| crystal | functional | remark | electron barrier [eV] |
|---|---|---|---|
| CuZn(110)–1L-PdSe2 interface | ML-r²SCAN+rVV10 with HSE06 band edges | this method failed a lab check | 0.94 |